ML-r2SCAN+U gives rhombohedral FeIn$_{2}$MoO$_{6}$ (space group R3) (remark: without LO-TO splitting) a top optical phonon of 646 cm-1. ML-r²SCAN predicts that the (001) surface of LiBa2Si3 (space group Fddd) has a surface energy of 0.7 J/m2. ML-DD-r2SCANH with spin-orbit coupling gives triclinic BaGe$_{3}$Mg$_{2}$Os$_{3}$Se$_{8}$Zn$_{2}$ (space group P-1) a predicted band gap of 1.3 eV. ML-HSE06 gives trigonal Cl$_{6}$Mg$_{2}$Zn (space group P-31m) a predicted band gap of 6.1 eV.